# ML estimates for real and hypothetical materials (not calculations)

Q: What does ML-r²SCAN+rVV10 give for AsTeSe glass (atomic ratio As:Te:Se = 6:15:79) (remark: a learned potential made the glass)?
A: The mean bond length is 2.449 Å.

Task: estimate the ML-r²SCAN+rVV10 result for glassy AlGaC (atomic ratio Al:Ga:C = 43:28:29) (remark: a learned potential made the glass).
Answer: mean bond length 2.416 Å

Task: estimate the ML-r²SCAN+rVV10 result for amorphous B88Hf12 oxide (remark: a learned potential made the glass).
Answer: mean bond length 1.543 Å

Q: What does ML-r2SCAN meta-GGA give for glassy NiCoNb (atomic ratio Ni:Co:Nb = 73:16:11) (remark: a learned potential made the glass)?
A: The mean bond length is 2.526 Å.

Q: What does ML-r²SCAN+rVV10 give for amorphous Ti73Al17Zr10 oxide (remark: a learned potential made the glass)?
A: The mean bond length is 1.948 Å.

Task: estimate the ML-r²SCAN+rVV10 result for Hf–Ti–Ta–O glass (18.7 at.% Hf, 10.5 at.% Ti, 3.6 at.% Ta and 67.3 at.% O) (remark: a learned potential made the glass).
Answer: mean bond length 2.045 Å

Task: estimate the ML-r²SCAN+rVV10 result for Ti–La–O glass (22.7 at.% Ti, 12.8 at.% La and 64.5 at.% O) (remark: a learned potential made the glass).
Answer: mean bond length 2.195 Å

Task: estimate the ML-r²SCAN+rVV10 result for amorphous Nb85N15 at 2.439 g/cm³ (remark: a learned potential made the glass).
Answer: mean bond length 2.494 Å

Task: estimate the ML-r²SCAN+rVV10 result for W–Ge–Hf–O glass (17.6 at.% W, 8.2 at.% Ge, 1.6 at.% Hf and 72.5 at.% O) (remark: a learned potential made the glass).
Answer: mean bond length 1.835 Å

Task: estimate the ML-r2SCAN meta-GGA result for glassy WCaAu (atomic ratio W:Ca:Au = 61:35:4) (remark: a learned potential made the glass).
Answer: mean bond length 3.222 Å

Task: estimate the ML-r²SCAN+rVV10 result for Si–B–Ta–Ba–O glass (20.6 at.% Si, 9.8 at.% B, 3.1 at.% Ta, 1.4 at.% Ba and 65.1 at.% O) (remark: a learned potential made the glass).
Answer: mean bond length 1.691 Å

Task: estimate the ML-r²SCAN+rVV10 result for amorphous Sb2Se44As54 (remark: a learned potential made the glass).
Answer: mean bond length 2.451 Å

Task: estimate the ML-r²SCAN+rVV10 result for amorphous Hf77Ti13La10 oxide (remark: a learned potential made the glass).
Answer: mean bond length 2.135 Å

Q: What does ML-r²SCAN+rVV10 give for NbGeSe glass (atomic ratio Nb:Ge:Se = 51:19:30) (remark: a learned potential made the glass)?
A: The mean bond length is 2.709 Å.

Task: estimate the ML-r²SCAN+rVV10 result for Zr26.3Ta3Si2.3Ti1.3O67.2 glass (remark: a learned potential made the glass).
Answer: mean bond length 2.090 Å

Task: estimate the ML-r²SCAN+rVV10 result for Si–Ca–Y–O–N glass (28.5 at.% Si, 7 at.% Ca, 5.8 at.% Y, 31.1 at.% O and 27.6 at.% N) (remark: a learned potential made the glass).
Answer: mean bond length 1.991 Å

Q: What does ML-r²SCAN+rVV10 give for Si–Al–O–N glass (32.8 at.% Si, 1.7 at.% Al, 60.3 at.% O and 5.2 at.% N) (remark: a learned potential made the glass)?
A: The mean bond length is 1.638 Å.

Task: estimate the ML-r²SCAN+rVV10 result for amorphous Al87Co13 oxide (remark: a learned potential made the glass).
Answer: mean bond length 1.824 Å

Task: estimate the ML-r²SCAN+rVV10 result for SiC:H glass (45 at.% Si, 44 at.% C and 11 at.% H, ρ = 2.543 g/cm³) (remark: a learned potential made the glass).
Answer: mean bond length 1.926 Å

Task: estimate the ML-r²SCAN+rVV10 result for Hf–Al–Zn–O glass (25.5 at.% Hf, 7.4 at.% Al, 2.5 at.% Zn and 64.6 at.% O) (remark: a learned potential made the glass).
Answer: mean bond length 2.055 Å

Task: estimate the ML-r²SCAN+rVV10 result for SiC0.085N0.134 glass (ρ = 2.215 g/cm³) (remark: a learned potential made the glass).
Answer: mean bond length 2.222 Å

Task: estimate the ML-r²SCAN+rVV10 result for a-Te$_{0.48}$As$_{0.24}$Se$_{0.17}$S$_{0.11}$ (remark: a learned potential made the glass).
Answer: mean bond length 2.585 Å

Task: estimate the ML-r²SCAN+rVV10 result for Si–B–Al–La–O glass (18.5 at.% Si, 8.7 at.% B, 6.9 at.% Al, 2.2 at.% La and 63.7 at.% O) (remark: a learned potential made the glass).
Answer: mean bond length 1.701 Å

Task: estimate the ML-r²SCAN+rVV10 result for NiCNH glass (atomic ratio Ni:C:N:H = 28:52:16:4, ρ = 3.094 g/cm³) (remark: a learned potential made the glass).
Answer: mean bond length 1.699 Å

Task: estimate the ML-r²SCAN+rVV10 result for Zn–Al–Si–O glass (19.9 at.% Zn, 14.4 at.% Al, 8.1 at.% Si and 57.6 at.% O) (remark: a learned potential made the glass).
Answer: mean bond length 1.853 Å

Task: estimate the ML-r²SCAN+rVV10 result for SnSiSe glass (atomic ratio Sn:Si:Se = 30:36:34) (remark: a learned potential made the glass).
Answer: mean bond length 2.535 Å

Task: estimate the ML-r²SCAN+rVV10 result for amorphous Sb33Ge22S45 (remark: a learned potential made the glass).
Answer: mean bond length 2.496 Å

Task: estimate the ML-r²SCAN+rVV10 result for amorphous Zr74La14Ti12 oxide (remark: a learned potential made the glass).
Answer: mean bond length 2.175 Å

Q: What does ML-r2SCAN meta-GGA give for LuNaN glass (atomic ratio Lu:Na:N = 57:18:25) (remark: a learned potential made the glass)?
A: The mean bond length is 3.023 Å.

Task: estimate the ML-r²SCAN+rVV10 result for InNOH glass (atomic ratio In:N:O:H = 39:18:10:33, ρ = 2.526 g/cm³) (remark: a learned potential made the glass).
Answer: mean bond length 2.113 Å

Q: What does ML-r2SCAN meta-GGA give for glassy IrYB (atomic ratio Ir:Y:B = 57:36:7) (remark: a learned potential made the glass)?
A: The mean bond length is 2.914 Å.

Q: What does ML-r²SCAN+rVV10 give for GeSbTe glass (atomic ratio Ge:Sb:Te = 52:20:28) (remark: a learned potential made the glass)?
A: The mean bond length is 2.647 Å.